Approximate values from a learned model for real and hypothetical materials.

Calculations on orthorhombic Pt$_{3}$Ge (Pmmn) with ML-r2SCAN meta-GGA yield a bulk resistivity at room temperature of 28.7 μΩ cm. With ML-r2SCAN meta-GGA, we obtain for tetragonal La$_{2}$Mg$_{4}$Si$_{2}$Pt$_{4}$Au$_{3}$ (I4/mmm) a bulk resistivity at room temperature of 29.6 μΩ cm. Calculations on tetragonal CuHfSiAs (P4/nmm) with ML-r2SCAN meta-GGA yield a bulk resistivity at room temperature of 15.9 μΩ cm. Calculations on Mn12Ga2SnPd6 (Amm2) with ML-DFT (PBEsol) yield a bulk resistivity at room temperature of 77 μΩ cm. With ML-DFT (PBEsol), we obtain for tetragonal Sc$_{2}$Y$_{2}$SiS$_{2}$ (P4/mmm) a bulk resistivity at room temperature of 35.8 μΩ cm. Calculations on SmCuGe (P63/mcm) with ML-r2SCAN meta-GGA yield a bulk resistivity at room temperature of 47 μΩ cm. With ML-DFT (PBEsol), we obtain for tetragonal Al$_{4}$Fe$_{3}$ (I4/mmm) a bulk resistivity at room temperature of 29.9 μΩ cm. Calculations on CuSc2SeS3 (R-3m) with ML-r2SCAN meta-GGA yield a bulk resistivity at room temperature of 66 μΩ cm. Calculations on tetragonal Zn$_{3}$PdZr$_{4}$ (P4/mmm) with ML-r2SCAN meta-GGA yield a bulk resistivity at room temperature of 66 μΩ cm. With ML-r2SCAN meta-GGA, we obtain for monoclinic Zn$_{3}$V$_{4}$Hf$_{2}$C$_{3}$ (C2/c) a bulk resistivity at room temperature of 87 μΩ cm. Calculations on hexagonal Pt$_{2}$Zr$_{6}$P (P-62m) with ML-r2SCAN meta-GGA yield a bulk resistivity at room temperature of 98 μΩ cm. With ML-r2SCAN meta-GGA, we obtain for PrMg5Hg2 (Immm) a bulk resistivity at room temperature of 15.0 μΩ cm. Calculations on monoclinic InTiSc$_{2}$Si$_{3}$ (P2$_{1}$/m) with ML-r2SCAN meta-GGA yield a bulk resistivity at room temperature of 57 μΩ cm. With ML-PBEsol + SOC, we obtain for monoclinic La$_{16}$TeAs$_{8}$P$_{4}$Se$_{3}$ (C2) a bulk resistivity at room temperature of 32.7 μΩ cm. With ML-r2SCAN meta-GGA, we obtain for trigonal GaDyTe (P-3m1) a bulk resistivity at room temperature of 101 μΩ cm. With ML-r2SCAN meta-GGA, we obtain for Sc5W5Mo2 (C2/m) a bulk resistivity at room temperature of 78 μΩ cm.